About these data: all values are estimated by a machine-learned model of the named method and are neither calculated nor measured. Some random noise has been added.

The ML-r2SCAN+rVV10 result for the work of separation (relaxed, with the impurity staying on whichever surface gives the lower energy) of Pt (111) on lithium niobate-structured LiNbO$_3$ (11$\bar{2}$0) with fluorine impurities at 2.4e14 cm⁻² where the two meet (remark: this method failed a lab check: a work of adhesion's change between two substrates) is about 1.4 J m⁻².
Within the ML-r2SCAN+rVV10 approximation, the work of adhesion (energy per area to part the interface into relaxed surfaces, leaving the impurity where the energy is lower) for the interface between Ni (001) and spinel-structured MgGa$_2$O$_4$ (001) containing a sheet density of 1.3e15 fluorine atoms per cm² (remark: this method failed a lab check: a work of adhesion's change between two substrates) takes the value 0.6 J m⁻².
The ML-r2SCAN+rVV10 functional places the interfacial work of separation (both surfaces relaxed, impurity retained by the one that binds it more strongly) for an overlayer of La (111) on W-ended tungsten carbide-structured WC (0001) with a sheet density of 6.8e14 sulfur atoms per cm² at the buried interface (remark: this method has passed no lab check, and failed one on pairs that react) at about 1.91 J m⁻².
ML-r2SCAN+rVV10 | the CuAu (101)/TiSi$_2$ (010) (C49 type) interface after the addition of titanium at 0.20 monolayer coverage (remark: this method has passed no lab check, and failed one on pairs that react) | relaxed separation work | 3.10 J m⁻²
At the ML-DFT (r2SCAN) level, the separation energy per unit area (after relaxation, impurity kept on the side that minimizes the energy) for Sn (100) on rock salt-structured NbC (001) with 6.4e14 carbon atoms per square centimetre trapped beneath the film (remark: not checked against measurements) is 1.16 J m⁻².
For Cr (110) in contact with rock salt-structured NbN (110) across an interface containing hydrogen at 0.19 monolayer coverage (remark: this method has passed no lab check, and failed one on pairs that react), we find the ML-r2SCAN+rVV10 film-substrate work of separation (including relaxation, with the impurity remaining on the surface where it is more stable) to be 3.6 J m⁻².
Our ML-r2SCAN+rVV10 estimate of the work of separation after relaxation for Rh (111) bonded to Sr-ended orthorhombic perovskite-structured SrHfO$_3$ (101) with a sheet density of 3.8e14 fluorine atoms per cm² in between (remark: this method failed a lab check: a work of adhesion's change between two substrates) is about 1.32 J m⁻².
The predicted relaxed separation work (lower of the values for leaving the impurity on the film or on the substrate) for the W (110)/ζ-Fe2N-structured V$_2$C (111) interface with nitrogen at 1/3 monolayer coverage (remark: not checked against measurements), using ML-DFT (r2SCAN), is 3.3 J m⁻².
This section concerns TiN (001) in contact with fluorite-structured SrF$_2$ (110) across an interface containing 4.3e14 nitrogen atoms per square centimetre (remark: this method failed a lab check: a work of adhesion's change between two substrates), whose relaxed separation work in ML-r2SCAN+rVV10 is 0.6 J m⁻².
The short answer is that the ML-r2SCAN+rVV10 work of separation after relaxation for the Pt (111)/Pt-ended delafossite-structured PtCoO$_2$ (0001) stack with 0.57 ML of oxygen between the layers (remark: this method has passed no lab check, and failed one on pairs that react) is about 3.12 J m⁻².
In this work, the relaxed separation work for Rh (111) in contact with rock salt-structured TiN (001) across an interface containing 5.6e14 nitrogen atoms per square centimetre (remark: this method has passed no lab check, and failed one on pairs that react) at the ML-r2SCAN+rVV10 level is about 1.76 J m⁻².
Estimated separation energy per unit area (after relaxation, impurity kept on the side that minimizes the energy) for TiAl (101)/ZrO2-ended cubic perovskite-structured BaZrO$_3$ (001) with 13.6 atoms of sulfur per square nanometre between film and substrate (remark: this method failed a lab check: a work of adhesion's change between two substrates) (ML-r2SCAN+rVV10): 0.6 J m⁻².
According to ML-DFT (r2SCAN), the relaxed separation work (lower of the values for leaving the impurity on the film or on the substrate) for CoAl (110) bonded to V-ended aluminium diboride-structured VB$_2$ (0001) with boron at a dose of 8.3e14 cm^-2 in between (remark: not checked against measurements) equals 4.4 J m⁻².
The ML-r2SCAN+rVV10 data give the relaxed film-substrate work of separation for the Ag (111)/orthorhombic perovskite-structured LaScO$_3$ (001) interface with a sheet density of 6.4e14 manganese atoms per cm² (remark: this method failed a lab check: a work of adhesion's change between two substrates) as 1.41 J m⁻².
Turning to Cu (111) deposited over fluorine at 0.44 monolayer coverage on paratellurite-structured TeO$_2$ (101) (remark: not checked against measurements), the ML-DFT (r2SCAN) work of separation after relaxation amounts to 0.2 J m⁻².
In ML-DFT (r2SCAN), the relaxed film-substrate work of separation associated with Ag (111) on rutile-structured SnO$_2$ (100) with 11.9 boron atoms per square nanometre where the two meet (remark: not checked against measurements) is 0.9 J m⁻².
With exchange and correlation described by ML-DFT (r2SCAN), the relaxed film-substrate work of separation for Sb (0001) on MnP-structured NiSi (111) with 1.1e15 sulfur atoms per square centimetre where the two meet (remark: not checked against measurements) is about 0.2 J m⁻².
